Estimates for ideal, clean interfaces

{"formula": "Bi2Al4O9 (010) on aluminum arsenide (110)", "xc": "surrogate r²SCAN+rVV10", "interfacial work of separation [J/m2]": 0.81}
{"formula": "zirconium dihydride (112) on Co2MnGa (110)", "xc": "surrogate r²SCAN+rVV10", "interfacial work of separation [J/m2]": 2.92}
{"formula": "lithium (110) on SrSn (010)", "xc": "surrogate r²SCAN+rVV10", "interfacial work of separation [J/m2]": 0.73}
{"formula": "P-31c Ti6O(0001) on Cmc21 Al4CO4(110)", "xc": "surrogate r²SCAN+rVV10", "remark": "this method failed a lab check: work of separation", "interfacial work of separation [J/m2]": 2.17}
{"formula": "I4/m Nb5Te4(110) on Pnma BaCu2S2(001)", "xc": "surrogate r²SCAN+rVV10", "remark": "this method failed a lab check: work of separation", "interfacial work of separation [J/m2]": 0.99}
{"formula": "tungsten diphosphide (010) on V2B3 (010)", "xc": "surrogate r²SCAN+rVV10", "interfacial work of separation [J/m2]": 3.36}
{"formula": "Ti2AlC (0001) on vanadium (111)", "xc": "surrogate r²SCAN+rVV10", "interfacial work of separation [J/m2]": 4.04}
{"formula": "R-3m Sb(0001) on Immm Sr2PdO3(101)", "xc": "surrogate r²SCAN+rVV10", "remark": "this method failed a lab check: work of separation", "interfacial work of separation [J/m2]": 0.6}
{"formula": "NdHg (100) on hexagonal boron nitride (0001)", "xc": "surrogate r²SCAN+rVV10", "remark": "this method failed a lab check: work of separation", "interfacial work of separation [J/m2]": 0.34}
{"formula": "cubic gallium nitride (110) on platinum(II) sulfide (101)", "xc": "surrogate r²SCAN+rVV10", "interfacial work of separation [J/m2]": 1.12}
{"formula": "lanthanum dihydride (111) on sodium chloride (110)", "xc": "surrogate r²SCAN+rVV10", "remark": "this method failed a lab check: work of separation", "interfacial work of separation [J/m2]": 0.44}
{"formula": "silver aluminum selenide (110) on neodymium oxide (0001)", "xc": "surrogate r²SCAN+rVV10", "interfacial work of separation [J/m2]": 0.82}
{"formula": "nickel monoboride (010) on gallium arsenide (100)", "xc": "surrogate r²SCAN+rVV10", "remark": "this method failed a lab check: work of separation", "interfacial work of separation [J/m2]": 1.49}
{"formula": "NbGa3 (101) on InPS4 (100)", "xc": "surrogate r²SCAN+rVV10", "remark": "this method failed a lab check: work of separation", "interfacial work of separation [J/m2]": 1.47}
{"formula": "ThGe (100) on potassium oxide (110)", "xc": "surrogate r²SCAN+rVV10", "remark": "this method failed a lab check: work of separation", "interfacial work of separation [J/m2]": 1.51}
{"formula": "HgIn (10-14) on lanthanum oxysulfide (0001)", "xc": "surrogate r²SCAN+rVV10", "remark": "this method failed a lab check: work of separation", "interfacial work of separation [J/m2]": 0.58}
{"formula": "lanthanum bismuthide (100) on thorium monotelluride (100)", "xc": "surrogate r²SCAN+rVV10", "interfacial work of separation [J/m2]": 1.63}
{"formula": "antimony (0001)/polar orthorhombic hafnia-structured hafnium oxide (110)", "xc": "surrogate r²SCAN+rVV10", "remark": "this method failed a lab check: a work of adhesion's change between two substrates", "interfacial work of separation [J/m2]": 0.58}
{"formula": "MgCu2 (100) on SrTl (111)", "xc": "surrogate r²SCAN+rVV10", "interfacial work of separation [J/m2]": 1.84}
{"formula": "manganese arsenide (10-10) on V3Sn (100)", "xc": "surrogate r²SCAN+rVV10", "interfacial work of separation [J/m2]": 2.77}
{"formula": "zirconium digermanide (010) on gallium arsenide (110)", "xc": "surrogate r²SCAN+rVV10", "remark": "this method failed a lab check: work of separation", "interfacial work of separation [J/m2]": 1.68}
{"formula": "ditungsten boride (001) on tungsten monoboride (112)", "xc": "surrogate r²SCAN+rVV10", "interfacial work of separation [J/m2]": 5.63}
{"formula": "LaRh2 (110) on V6Si5 (011)", "xc": "surrogate r²SCAN+rVV10", "interfacial work of separation [J/m2]": 3.75}
{"formula": "copper (001)/sodium oxide (111)", "xc": "surrogate r²SCAN+rVV10", "remark": "this method failed a lab check: a work of adhesion's change between two substrates", "interfacial work of separation [J/m2]": 0.57}
{"formula": "Hf3Te2 (001) on hexagonal cadmium selenide (11-20)", "xc": "surrogate r²SCAN+rVV10", "remark": "this method failed a lab check: work of separation", "interfacial work of separation [J/m2]": 0.29}
{"formula": "dihafnium sulfide (10-12) on copper (100)", "xc": "surrogate r²SCAN+rVV10", "interfacial work of separation [J/m2]": 3.45}
{"formula": "lead (001)/C54-structured titanium disilicide (010)", "xc": "surrogate r²SCAN+rVV10", "remark": "this method has passed no lab check, and failed one on pairs that react", "interfacial work of separation [J/m2]": 1.22}
{"formula": "Nb3B2 (100) on Ca3SiO (001)", "xc": "surrogate r²SCAN+rVV10", "remark": "this method failed a lab check: work of separation", "interfacial work of separation [J/m2]": 1.52}
{"formula": "P21/c Pd7Se2(10-1) on P4/nmm NdSF(001)", "xc": "surrogate r²SCAN+rVV10", "remark": "this method failed a lab check: work of separation", "interfacial work of separation [J/m2]": 1.35}
{"formula": "tantalum oxynitride (111) on barium oxide (100)", "xc": "surrogate r²SCAN+rVV10", "interfacial work of separation [J/m2]": 0.65}
{"formula": "La2Pd2O5 (110) on praseodymium aluminate (0001)", "xc": "surrogate r²SCAN+rVV10", "interfacial work of separation [J/m2]": 1.8}
{"formula": "lithium antimonide (110) on strontium metaniobate (010)", "xc": "surrogate r²SCAN+rVV10", "interfacial work of separation [J/m2]": 1.13}